Estimates from a network trained on simulations for real and hypothetical materials.

| Compound | Symmetry | Method | Result |
|---|---|---|---|
| Fm-3m RbF(100)/Fd-3m La2Zr2O7(110) interface | - | ML-r2SCAN+rVV10 with HSE06 band edges | CBM of RbF relative to La2Zr2O7 0.16 eV |
| BDy5In3 | #193 | ML-r2SCAN meta-GGA | volume-specific absorption cross-section σ_abs/V of a small sphere in H₂O (700–1350 nm) 5.82 μm²/μm³ |